Surrogate-model predictions

ML-predicted r²SCAN+rVV10 predicts that rock-salt InTe(111) with a tetragonal Ta₂Si(112) overlayer has an ideal work of separation (W_sep) of 2.26 J m-2.
ML-predicted r²SCAN+rVV10 gives HfSi₂(101) covered by Ce(111) (remark: this method has passed no lab check, and failed one on pairs that react) a separation work of 2.88 J m-2.
ML-predicted r²SCAN+rVV10 gives C49 ZrSi₂(010) with a tetragonal W₂B(101) overlayer an ideal work of separation (W_sep) of 4.91 J m-2.
ML-predicted r²SCAN+rVV10 gives tetragonal Y₂BiO₂(001) with a fluorite-type NiSi₂(110) overlayer an ideal work of separation (W_sep) of 2.6 J m-2.
ML-predicted r²SCAN+rVV10 predicts that kagome CoSn(202̄1) with a rhombohedral HgIn(101̄4) overlayer has an ideal work of separation (W_sep) of 1.74 J m-2.
ML-predicted r²SCAN+rVV10 gives hexagonal MoC(112̄0) with a monoclinic Hf₂Te(001) overlayer an ideal work of separation (W_sep) of 2.27 J m-2.
ML-predicted r²SCAN+rVV10 gives tetragonal AgGaSe₂(101) with a cubic LaH₂(111) overlayer (remark: this method failed a lab check: work of separation) an ideal work of separation (W_sep) of 1.65 J m-2.
ML-predicted r²SCAN+rVV10 gives ThO₂(111) covered by CuZn(110) (remark: this method failed a lab check: a work of adhesion's change between two substrates) a separation work of 0.76 J m-2.
ML-predicted r²SCAN+rVV10 gives P-3m1 PtSe2(0001) on P63/m Sr3GaN3(0001) (remark: this method failed a lab check: work of separation) an ideal work of separation (W_sep) of 0.66 J m-2.
ML-predicted r²SCAN+rVV10 gives Fm-3m NaBr(110) on R-3m SrZrN2(10-14) an ideal work of separation (W_sep) of 0.44 J m-2.
ML-predicted r²SCAN+rVV10 gives CsCl-type TlCl(110) with a monoclinic Al₂O₃(100) overlayer an ideal work of separation (W_sep) of 0.6 J m-2.
ML-predicted r²SCAN+rVV10 predicts that PbFCl-type CaHBr(001) with a monoclinic SrNb₂O₆(010) overlayer has an ideal work of separation (W_sep) of 0.4 J m-2.
ML-predicted r²SCAN+rVV10 predicts that cubic AlSb(110) with a cubic Sc₃InN(110) overlayer (remark: this method failed a lab check: work of separation) has an ideal work of separation (W_sep) of 2.22 J m-2.
ML-predicted r²SCAN+rVV10 gives hexagonal Ru₇B₃(112̄0) with a rhombohedral LaCuO₃(112̄0) overlayer an ideal work of separation (W_sep) of 3.47 J m-2.
ML-predicted r²SCAN+rVV10 gives Pm-3m LuMg(100) on P4/mmm PdHg(110) an ideal work of separation (W_sep) of 2.94 J m-2.
ML-predicted r²SCAN+rVV10 gives defect chalcopyrite ZnIn₂Te₄(001) with a bct Pa(101) overlayer (remark: this method failed a lab check: work of separation) an ideal work of separation (W_sep) of 2.31 J m-2.
ML-predicted r²SCAN+rVV10 predicts that tetragonal Hf₅Te₄(110) with a trigonal Ag₂F(011̄1) overlayer has an ideal work of separation (W_sep) of 1.55 J m-2.
ML-predicted r²SCAN+rVV10 gives orthorhombic RbO(011) with a cubic MgAg(100) overlayer (remark: this method failed a lab check: work of separation) an ideal work of separation (W_sep) of 0.41 J m-2.
ML-predicted r²SCAN+rVV10 gives SiO₂(001) (I4̄2d) with a tetragonal InBi(001) overlayer (remark: this method failed a lab check: work of separation) an ideal work of separation (W_sep) of 0.96 J m-2.
ML-predicted r²SCAN+rVV10 predicts that NaCl-type NdSb(100) with a tetragonal HfH₂(112) overlayer has an ideal work of separation (W_sep) of 1.49 J m-2.
ML-predicted r²SCAN+rVV10 predicts that orthorhombic Ti₃B₄(001) with a cubic YZn(111) overlayer has an ideal work of separation (W_sep) of 2.55 J m-2.
ML-predicted r²SCAN+rVV10 predicts that D03 LaMg₃(111) with a trigonal Ta₂C(0001) overlayer has an ideal work of separation (W_sep) of 3.01 J m-2.
ML-predicted r²SCAN+rVV10 predicts that monoclinic As₂S₃(010) with a trigonal SiTe₂(0001) overlayer (remark: this method failed a lab check: work of separation) has an ideal work of separation (W_sep) of 0.22 J m-2.
ML-predicted r²SCAN+rVV10 gives P6/mmm VB2(10-11) on P6222 NbSi2(0001) an ideal work of separation (W_sep) of 3.48 J m-2.